Estimates for ideal, clean interfaces

ML-estimated r2SCAN+rVV10 gives the cubic NdZn(110)/tetragonal Sn(110) interface a separation work of 1.91 J m-2.